Estimates, from a fitted model

For each compound: ML-estimated bulk modulus [GPa]; ML-estimated volume per atom [Å³/atom]; ML-estimated highest phonon frequency [cm⁻¹]; ML-estimated Debye temperature θ_D [kelvin]; ML-estimated Knoop hardness [gigapascals]
SrBrN: 36.4 23.7 1266 222 1.5
Ca0.6La0.4FeAs2: 75 19.82 278 295 4.3
KH4SNO4: 20.8 11.32 2964 309 0.79
aluminum dichloride: 10.1 27.9 524 176 1.0
B0.9C0.1N0.67: 208 8.23 1425 1205 36
MnH2: 73 7.64 1483 528 3.8
PrRe2OC: 206 14.46 875 318 11
BaCu3Ge4O12: 92 12.49 868 428 7.7
Mn0.7Co0.3: 128 12.23 310 444 5.5
Ba2SiO3.94S0.06 [P21/c, no. 14]: 77 16.36 962 335 4.3
SrZnAs2O7: 71 13.35 973 371 4.7
LuSnAu2: 110 20.2 145 162 2.2
Al2Zn3Si3O12: 179 9.52 1014 675 14
EuGa12: 62 19.17 243 255 3.4
IrP3O9 [C2/c, no. 15]: 33.9 12.98 1264 376 8
Fe2.01SiO2.51F3.49H0.43: 90 11.43 1399 450 4.6